Machine-learning estimates, not calculations

When a vanadium interstitial adjacent to germanium at the gallium position in GaSb is calculated with ML-predicted HSE06 hybrid DFT, the complex binding energy (energy released on pairing) for (Ge_Ga–vanadiumᵢ) (q = +1) from Ge_Ga (q = +1) + vanadiumᵢ (q = 0) is 0.1 eV. We ran ML-estimated HSE06 on a nearest-neighbor pair of an arsenic vacancy and a W_Ga substitution in CuAu-type InGaAs2 (an ordered alloy) and found that its equilibrium binding energy at the valence band's top is -0.26 eV. We ran ML-HSE06 on the nearest-neighbour configuration of La on the Ga sublattice and substitutional Ag on the Ga site in wurtzite GaN and found that its binding energy (positive if they attract) (Ag_Ga(+1) + La_Ga(0) → Ag_Ga–La_Ga(+1)) is 0.38 eV. When a complex of a Se_Te substitution and interstitial Cr in ZnTe (F-43m) is calculated with estimated HSE06, the charge-conserving binding energy for Se_Te(0) + Cr_i(+2) → Se_Te–Cr_i(+2) is 0.15 eV. We ran ML-predicted HSE06 on Nb substituting for Hf in the first coordination shell of one Li atom in an interstitial position in baddeleyite-type HfO2 and found that its binding energy (positive if they attract) (Fermi level at the host's own trapped hole's level) is -0.09 eV. When a complex of the Cl-on-O substitution and substitutional Nb on the Sn site at nearest-neighbour separation in litharge-type SnO is calculated with ML-HSE06, the reaction energy gain for Cl_O(+1) + Nb_Sn(+1) → Cl_O–Nb_Sn(+2) is -0.27 eV. We ran estimated HSE06 on an extra, interstitial Mn atom beside a V_P vacancy in zinc-blende InP and found that its binding energy at E_F = the valence band's top is -0.24 eV. When W on Al's site next to interstitial Be in rhombohedral LaAlO3 is calculated with estimated HSE06, the fixed-charge binding energy for W_Al(+3) + Be_i(+2) → W_Al–Be_i(+5) is -0.76 eV.